These calculated values have been blurred a little, so none is exact.

The predicted conduction offset (film less substrate) for I41/a BaWO4(001) on P-43m Cu3TaS4(100), using approximate r2SCAN+rVV10 with HSE06 band edges, is 0.7 eV.
If approximate HSE06 hybrid DFT is used for B in place of Ge or Si at the interface of Si0.5Ge0.5 on Si(001) (1.69×10¹⁴ per cm²) (remark: the alloy is an ordered stand-in), the resulting segregation energy (from the interior of Si0.5Ge0.5) is 0.0 eV.
Here the unrelaxed work of separation for a crystalline HfVN2/a-Al2O3 stack, with 2 interfacial O atoms per nm² (remark: a learned potential made the glass) is given by approximate r2SCAN meta-GGA as 2.59 J/m².
With approximate LDA (VASP, mesh ang: 32), the segregation energy per defect for the Co Σ9(114) GB (model 2) with two interstitial C atoms at positions 1 and 3 is -0.20 eV.
The work of separation obtained with approximate r2SCAN+rVV10 for the cubic NdSe (100)/A15 Nb3Au (100) interface is 2.41 J/m².
The approximate PBE0 value of the binding energy (positive if they attract) (S_O(0) + Si_Hf(0) → S_O–Si_Hf(0)) for a S–Si defect pair (SO–SiHf) in m-HfO2 (remark: a level of S_O–Si_Hf may be missing) is about 2.48 eV.
Applied to a hexagonal ScB2 (0001) contact on rhombohedral InSe (0001) (remark: this method failed a lab check: a barrier's change between two metals on one substrate), approximate r2SCAN+rVV10 with HSE06 band edges gives the electron barrier as 0.84 eV.
Method: approximate r2SCAN (Ansatz, relaxing); property: segregation energy per defect; structure: a Σ27(115) grain boundary in Cu with substitutional S at the tight site; value: about -0.1 eV.
The short answer is that the approximate HSE06+SOC hole barrier from the first layer into the second for the Zn0.9375Cd0.0625Se–ZnS0.1875Se0.8125 heterointerface, pseudomorphic on ZnSe(110) is about 0.11 eV.
The table lists the approximate PBE0 binding energy (positive if they attract) (Mg_Zr(-2) + H_i(-1) → Mg_Zr–H_i(-3)) for a Mg–H defect pair (Mg(Zr)–H(i)) in monoclinic ZrO2 as about -0.10 eV.
Property: segregation energy per defect; system: the W Σ19(116) GB with B segregated interstitially to both site 1 and site 2; approximate r2SCAN (Ansatz, on a learned potential's structure, mesh ang: 32) value: -3.25 eV.
With the approximate r2SCAN meta-GGA functional, the segregation energy (from the interior of GaN) for interstitial Cu at the In0.25Ga0.75N/GaN(0001) interface (2.85×10¹⁴ cm⁻²) works out to -0.5 eV.
If you need the segregation energy per defect for Co Σ27(115) with H_i at sites 1 and 3 and P_Co at the tight GB site, approximate r2SCAN (VASP) gives about -0.40 eV.
With exchange and correlation described by approximate r2SCAN meta-GGA, the transition level above valence band (+1/0) for an Al–Se defect pair (AlSi–SeSi) in Si is about 0.52 eV.
